| crystal | symmetry | functional | n at 589 nm |
|---|---|---|---|
| C14H18P4O2 | P-1 | ML-r²SCAN+rVV10 shifted to the HSE06 gap | 1.9 |
| K3Na3ScSn6F21 | R3, rhombohedral | ML-r²SCAN shifted to the HSE06 gap | 1.7 |
| NbVIr2Sn2 | Pm, monoclinic | ML-r²SCAN shifted to the HSE06 gap | 6.2 |
| cesium hexachloroplumbate(IV) | Fm-3m, cubic | ML-r²SCAN+rVV10 shifted to the HSE06 gap | 1.9 |
| Mg4P3 | Pbam, orthorhombic | ML-r²SCAN+rVV10 shifted to the HSE06 gap | 3.3 |
| Rb3SrCeBi2Se7 | Cm, monoclinic | ML-r²SCAN shifted to the HSE06 gap | 2.5 |
| Sc2HfS5 | Cmcm, orthorhombic | ML-r²SCAN shifted to the HSE06 gap | 2.8 |
| TlFeP3O9 | P1, triclinic | ML-r²SCAN+U shifted to the HSE06 gap | 1.7 |
| tin monosulfide | P6_3/m, hexagonal | ML-r²SCAN+rVV10 shifted to the HSE06 gap | 3.7 |
| Sb2O2(SiO3) | Cm, monoclinic | ML-r²SCAN+rVV10 shifted to the HSE06 gap | 2.0 |
| BiGeS | Pca21 | ML-r²SCAN shifted to the HSE06 gap | 4.9 |
| Ta3SeBr7 | P3m1, trigonal | ML-r²SCAN+rVV10 shifted to the HSE06 gap | 2.6 |
| Tl(SeH)Se | Pc, monoclinic | ML-r²SCAN+rVV10 shifted to the HSE06 gap | 3.3 |
| Fr3K3Ca3Ge2Br16 | I4/mmm, tetragonal | ML-r²SCAN+rVV10 shifted to the HSE06 gap | 1.9 |
| NaCs(NO3)2 | C2/c, monoclinic | ML-r²SCAN shifted to the HSE06 gap | 1.6 |
| C16H15Br3Te2 | Cc | ML-r²SCAN+rVV10 shifted to the HSE06 gap | 2.2 |
| NiCo3Sn2(PO4)6 | P2_1/c, monoclinic | ML-r²SCAN+U shifted to the HSE06 gap | 1.8 |
| TlMgS2 | Pm | ML-r²SCAN shifted to the HSE06 gap | 2.8 |
| RuMo2Se4 | P1 | ML-r²SCAN+rVV10 shifted to the HSE06 gap | 4.2 |
| RhHgF6 | C2/c | ML-r²SCAN shifted to the HSE06 gap | 2.0 |
| CsTl2AlF6 | R-3m, rhombohedral | ML-r²SCAN shifted to the HSE06 gap | 1.7 |
| RbSbSeTe | P-1, triclinic | ML-r²SCAN+rVV10 shifted to the HSE06 gap | 3.4 |
| Li4Si2GeTeS8 | P-1, triclinic | ML-r²SCAN shifted to the HSE06 gap | 2.4 |
| K3Co4As3P4Pb3O29 | P-1, triclinic | ML-r²SCAN shifted to the HSE06 gap | 1.9 |
| LiSbS3 | R-3, rhombohedral | ML-r²SCAN+rVV10 shifted to the HSE06 gap | 3.0 |
| PtGa2SiS6 | C2/m, monoclinic | ML-r²SCAN+rVV10 shifted to the HSE06 gap | 2.6 |
| calcium metasilicate | C2/m, monoclinic | ML-r²SCAN shifted to the HSE06 gap | 1.7 |
| Rb4MgCl6 | R-3c | ML-r²SCAN+rVV10 shifted to the HSE06 gap | 1.6 |
| Cd6In7Ga7O24 | Pnma, orthorhombic | ML-r²SCAN shifted to the HSE06 gap | 2.4 |
| Na2LuP2O7 | C2/c, monoclinic | ML-r²SCAN shifted to the HSE06 gap | 1.6 |
| Eu2Be2GeO7 | P-42_1m, tetragonal | ML-r²SCAN shifted to the HSE06 gap | 1.9 |
| LiBa2SbO | Cc, monoclinic | ML-r²SCAN+rVV10 shifted to the HSE06 gap | 3.2 |